{"compound": "crystalline ZrC on top of a-Al2O3", "method": "ML-DFT (r2SCAN)", "remark": "a learned potential made the glass", "unrelaxed work of separation [J/m^2]": 1.63}
{"compound": "monoclinic HfSe3(101) with an orthorhombic SrHfO3(010) overlayer", "method": "ML-r²SCAN+rVV10", "remark": "this method failed a lab check", "work of separation (WoS) [J/m^2]": 0.70}
{"compound": "MgGeWN4", "space_group": "R3", "system": "Al on Mg's site", "method": "an ML model of the study of a defect (r²SCAN, against HSE06's band edges, with one trapped carrier's self-interaction removed)", "remark": "further charges may be stable", "defect formation energy for a midgap Fermi level, minimized over the allowed atomic chemical potentials [eV]": -0.01}
{"compound": "Fe3Ag on top of a-Al2O3", "method": "ML-DFT (r2SCAN)", "remark": "a learned potential made the glass", "unrelaxed work of separation [J/m^2]": 0.75}
{"compound": "F1 O4 P1 Zn2", "space_group": "C2/c, #15", "system": "Zn diffusion via vacancies, ion charge: 2, path: the easiest", "method": "ML-HSE06 on a learned potential's paths", "activation barrier for hopping [eV]": 0.63}
{"compound": "ErZn12/ZnSe(001)", "method": "ML-DFT (r2SCAN)", "interfacial energy [J/m^2]": 0.49}
{"compound": "Nb2 Rh1 Sb5", "space_group": "R-3m, #166", "method": "ML-DFT (r2SCAN)", "intraband plasma frequency [eV]": 2.79}
{"compound": "La1 Na1 Pd1", "space_group": "P-3m1, #164", "system": "neutral V_Pd center, μ_Pd at the Pd-rich limit", "method": "ML-DFT (r2SCAN)", "formation enthalpy [eV]": 1.57}
{"compound": "amorphous SiAlOxNy (Si:Al = 63:37, O:N = 60:40)", "method": "ML-r²SCAN+rVV10", "remark": "a learned potential made the glass", "mass density [g/cm^3]": 2.86}
{"compound": "Al1 Bi1 S3", "space_group": "P2_1/m, #11", "system": "neutral V_Bi center, μ_Bi at the Bi-rich limit", "method": "ML-DFT (r2SCAN)", "formation enthalpy [eV]": 2.95}
{"compound": "β-Al1.25Ga0.75O3/β-In0.25Ga1.75O3 on β-AlIn0.25Ga0.75O3(001)", "method": "an ML model of a dielectric-dependent hybrid + spin-orbit coupling", "remark": "this method failed a lab check", "CBO (second layer − the first layer) [eV]": -1.31}
{"compound": "amorphous SiO2/HfO2 with a mixed-oxide dipole layer (50% Al, 50% Li)", "method": "ML-DFT (r2SCAN)", "remark": "a learned potential made the glass; this method failed a lab check; the HfO2 is largely crystalline", "ΔV_th [V]": -0.511}
{"compound": "amorphous Ge27Sn9Se60Te4", "method": "ML-r²SCAN with HSE06's shift", "remark": "a learned potential made the glass; this method failed a lab check", "estimated Tauc gap energy E_T [eV]": 1.23}
{"compound": "amorphous Si88Co12 oxynitride with 25% N", "method": "ML-r²SCAN+rVV10", "remark": "a learned potential made the glass", "ΔE_form [eV per atom]": -2.32}
{"compound": "K2Mg3F8", "space_group": "C2/m", "system": "(100) surface", "method": "ML-r²SCAN+rVV10", "ionisation energy [eV]": 6.01}
{"compound": "Mg1 Pd4 Zn1", "space_group": "C2/m, #12", "method": "ML-DFT (r2SCAN)", "room-temperature resistivity [μΩ cm]": 4.35}
{"compound": "Ca1 S4 Sc2", "space_group": "Pnma, #62", "system": "Tb_Ca center, at the allowed chemical potentials that minimize its formation energy", "method": "ML-r²SCAN with HSE06 band edges", "remark": "further charges may be stable", "defect formation energy at mid-gap [eV]": -0.80}
{"compound": "Al(111) coating on rock salt-type CaO(110)", "method": "ML-r²SCAN+rVV10 with HSE06 band edges", "n-type Schottky barrier [eV]": 1.26}
{"compound": "Ba10 In1 Nb5 O24", "space_group": "P1, #1", "method": "ML-DFT (r2SCAN)", "effective mass of electrons [m₀]": 2.54}
{"compound": "As1 In1 S4", "space_group": "I-4, #82", "system": "Mg_In center", "method": "ML-hybrid DFT (HSE06)", "remark": "further charges may be stable", "(0/-1) charge transition level above the VBM [eV]": 0.53}
{"compound": "TiPdPt6", "space_group": "P4/mmm", "system": "(111) surface", "method": "ML-RPBE", "energy of adsorption of CO (GGA-RPBE) [eV]": -1.55}
{"compound": "tetragonal HfO2(001) with a C15 LuIr2(110) overlayer", "method": "ML-r²SCAN+rVV10", "remark": "this method failed a lab check", "work of separation (WoS) [J/m^2]": 2.30}
{"compound": "amorphous Hf0.51La0.28Si0.21O1.86", "method": "ML-r²SCAN+rVV10", "remark": "a learned potential made the glass", "Young's modulus E [GPa]": 105}
{"compound": "amorphous Zr0.82W0.18O2.18", "method": "ML-r²SCAN+rVV10", "remark": "a learned potential made the glass", "mass density [g/cm^3]": 5.77}
{"compound": "Hf12 N4 Sb1", "space_group": "Pma2, #28", "system": "(010) facet", "method": "ML-DFT-PBEsol", "surface energy per unit area [J/m^2]": 2.08}
{"compound": "Bi3Tc on top of a-SiO2", "method": "ML-DFT (r2SCAN)", "remark": "a learned potential made the glass", "unrelaxed work of separation [J/m^2]": 0.04}
{"compound": "Ag1 C3 Zr4", "space_group": "P6_3/mmc, #194", "system": "neutral V_Zr center, μ_Zr at the Zr-rich limit", "method": "ML-DFT (r2SCAN)", "formation enthalpy [eV]": 4.29}
{"compound": "bilayer NiC4N2H8O4", "method": "ML-r²SCAN+rVV10", "remark": "this method failed a lab check", "reversible work of separation per unit interface area [J/m^2]": 0.549}
{"compound": "CuPd(110) on TiSi2(111) (C49 structure)", "method": "ML-r²SCAN+rVV10", "remark": "this method failed a lab check", "interfacial cleavage energy [J/m^2]": 3.42}
{"compound": "Cu2 Li1 Ni1", "space_group": "Cmmm, #65", "system": "(110) facet", "method": "an ML model of the study of adsorption in HSE06 (starting from r²SCAN+rVV10's structures)", "O adsorption energy (HSE06) [eV]": -0.28}
{"compound": "Be10 Cl4 H28 N4 O4", "space_group": "P-1, #2", "method": "ML-r²SCAN+rVV10", "effective mass of electrons [m₀]": 0.70}
{"compound": "KTaO3/CaZrO3 on LaAl0.5Y0.5O3(001)", "method": "an ML model of a dielectric-dependent hybrid + spin-orbit coupling", "remark": "this method failed a lab check", "VBO (first layer − the second layer) [eV]": 0.31}